Sr2Zr15Ag3C2S22 (P1), (1-10) surface
functional: ML-DFT (r2SCAN)
E_vac − E_F: 3.9 eV

Lu2AlC2 (I4/mmm), (110) surface
functional: ML-DFT (r2SCAN)
E_vac − E_F: 3.3 eV

CrTe (chromium monotelluride) (No. 194), (101̄0)-oriented surface
functional: ML-r2SCAN+rVV10
E_vac − E_F: 4.7 eV

Hf₄PbO₂ (No. 194), (0001)-oriented surface
functional: ML-DFT (r2SCAN)
E_vac − E_F: 4.4 eV

Ni₂Al₄Se (No. 166), (0001)-oriented surface
functional: ML-DFT (r2SCAN)
E_vac − E_F: 5.1 eV

HfTi₂O (No. 65), (130)-oriented surface
functional: ML-r2SCAN+rVV10
E_vac − E_F: 4.0 eV

Ti₃Sb (No. 62), (001)-oriented surface
functional: ML-DFT (r2SCAN)
E_vac − E_F: 3.9 eV

YIrSi₂ (No. 63), (001)-oriented surface
functional: ML-DFT (r2SCAN)
E_vac − E_F: 4.2 eV

MgAl (No. 123), (211)-oriented surface
functional: ML-DFT (r2SCAN)
E_vac − E_F: 3.8 eV

HfIr₇ (No. 129), (103)-oriented surface
functional: ML-DFT (r2SCAN)
E_vac − E_F: 4.9 eV

La₂Ru₂In (No. 64), (131)-oriented surface
functional: ML-DFT (r2SCAN)
E_vac − E_F: 3.2 eV

Li₄Ge₃ (No. 71), (112)-oriented surface
functional: ML-DFT (r2SCAN)
E_vac − E_F: 3.6 eV

Ti4Zn2O (C2/m), (31-1) surface
functional: ML-DFT (PBEsol)
E_vac − E_F: 4.0 eV

FeAl₂Ge (No. 33), (010)-oriented surface
functional: ML-DFT (r2SCAN)
E_vac − E_F: 4.5 eV

Mo4O11 (R-3m), (01-18) surface
functional: ML-r2SCAN+rVV10
E_vac − E_F: 5.8 eV

CoIr₂Pt (No. 99), (102)-oriented surface
functional: ML-DFT (r2SCAN)
E_vac − E_F: 5.2 eV

CuSbSe (Pnma), (301) surface
functional: ML-DFT (r2SCAN)
E_vac − E_F: 4.7 eV

CoIr₃ (No. 187), (112̄2)-oriented surface
functional: ML-DFT (r2SCAN)
E_vac − E_F: 5.1 eV

HfTi4C5 (I4/mmm), (110) surface
functional: ML-DFT (r2SCAN)
E_vac − E_F: 4.5 eV

Ni₂RhTe₃ (No. 11), (103̄)-oriented surface
functional: ML-DFT (r2SCAN)
E_vac − E_F: 4.7 eV

ZrTi2N2 (Amm2), (001) surface
functional: ML-DFT (r2SCAN)
E_vac − E_F: 3.1 eV

RhW₃Al (No. 14), (011)-oriented surface
functional: ML-DFT (r2SCAN)
E_vac − E_F: 4.5 eV

Re₆Pd₆S (No. 227), (100)-oriented surface
functional: ML-DFT (r2SCAN)
E_vac − E_F: 5.0 eV

Y₂Ru₃As (No. 194), (101̄0)-oriented surface
functional: ML-DFT (r2SCAN)
E_vac − E_F: 3.4 eV